Machine-learning estimates, not calculations

Within ML-estimated r2SCAN+rVV10, a Co (110) (Fm-3m)/YP (100) (Fm-3m) stack is found to have a work of separation of 2.15 J/m². a GaP (111)A (F-43m)/PbSe (111) (Fm-3m) stack was studied in ML-estimated r2SCAN+rVV10, where its work of separation equals 0.67 J/m². Within ML-estimated r2SCAN+rVV10, a ZrTe (11-20) (P-6m2)/NiSi (001) (Pnma) stack is found to have a work of separation of 1.93 J/m². a Pa (101) (I4/mmm)/Rb2PtC2 (10-10) (P-3m1) stack was studied in ML-estimated r2SCAN+rVV10 (remark: this method failed a lab check: work of separation), where its work of separation equals 0.98 J/m². Al(111) on YVO4(110) (zircon structure) was studied in ML-estimated r2SCAN+rVV10 (remark: this method failed a lab check: a work of adhesion's change between two substrates), where its work of separation equals 0.81 J/m². P4/mmm MnPt(110) on Pm-3m CoGa(110) was studied in ML-estimated r2SCAN+rVV10, where its work of separation equals 3.65 J/m². a PtTe (0001) (R-3m)/Al2O3 (01-12) (R-3c) stack was studied in ML-estimated r2SCAN+rVV10 (remark: this method failed a lab check: work of separation), where its work of separation equals 0.48 J/m². Im-3m Ta(100) on P63/mmc Be(0001) was studied in ML-estimated r2SCAN+rVV10, where its work of separation equals 3.66 J/m². a CsBr (110) (Pm-3m)/GdAlO3 (001) (Pnma) stack was studied in ML-estimated r2SCAN+rVV10, where its work of separation equals 0.44 J/m². a PdHg (101) (P4/mmm)/Mg2V2O7 (001) (P-1) stack was studied in ML-estimated r2SCAN+rVV10 (remark: this method failed a lab check: work of separation), where its work of separation equals 0.58 J/m². a TmIn3 (110) (Pm-3m)/SrSnO3 (001) (Pnma) stack was studied in ML-estimated r2SCAN+rVV10 (remark: this method failed a lab check: work of separation), where its work of separation equals 2.19 J/m². Within ML-estimated r2SCAN+rVV10, a KErS2 (10-14) (R-3m)/SrF2 (110) (Fm-3m) stack is found to have a work of separation of 0.78 J/m². Fm-3m TiC(100) on Pnma NdRhO3(011) was studied in ML-estimated r2SCAN+rVV10 (remark: this method failed a lab check: work of separation), where its work of separation equals 2.47 J/m². P63/mmc Hf(0001) on F-43m BP(110) was studied in ML-estimated r2SCAN+rVV10 (remark: this method failed a lab check: work of separation), where its work of separation equals 3.63 J/m². Within ML-estimated r2SCAN+rVV10, a NbIr3 (110) (Pm-3m)/WO3 (001) (P4/nmm) stack (remark: this method failed a lab check: work of separation) is found to have a work of separation of 1.53 J/m². a NiAl (110)/tetragonal zirconia-structured ZrO2 (101) stack was studied in ML-estimated r2SCAN+rVV10 (remark: this method failed a lab check: a work of adhesion's change between two substrates), where its work of separation equals 0.98 J/m².